{"compound": "AlNiRh₂Zn₂Zr₃", "space_group": "No. 15", "method": "ML-DFT-r2SCAN", "elastic stiffness constant C11 [GPa]": 194}